Neural-network predictions for materials that may not exist.

| crystal | space group | method | remark | result |
|---|---|---|---|---|
| amorphous Co68B9Mg17Ge6 | - | ML-r2SCAN | a learned potential made the glass | formation energy 0.05 eV per atom |
| ordered AgHgSe0.125S0.875 | P1, No. 1 | ML-r²SCAN+rVV10 | - | hole effective mass mp* 1.27 m_0 |